Estimates, from a fitted model

For each compound: ML-estimated total thermal conductivity [W/(cm K)]; ML-estimated volume per atom [Å³]
Li5(PO4)S: 0.0247, 11.07
EuYO3: 0.0454, 14.49
KY(MoO4)2 [C2/c, no. 15]: 0.0307, 14.05
ZrGa2O5: 0.054, 11.44
RbMgBi: 0.0257, 35.2
Si3Ge0.98Ni0.02: 0.325, 20.5
RbBa2Ta3O10 [P4/mmm, no. 123]: 0.0181, 15.05
Ti5RuSb3 [P63/mcm]: 0.0405, 18.18
Rb2FeCo2Ag2O6: 0.0145, 15.74
Li6Al5Fe3O15: 0.060, 9.61
CeCu4P12: 0.0494, 16.90
TlV4.6Ti0.4Se8: 0.0145, 20.4
GeCo8Sn3: 0.117, 13.11
LiTa9Sb4N22: 0.052, 12.81
Nb2.74Ge1.26: 0.183, 16.87
CuAsRh2: 0.156, 13.50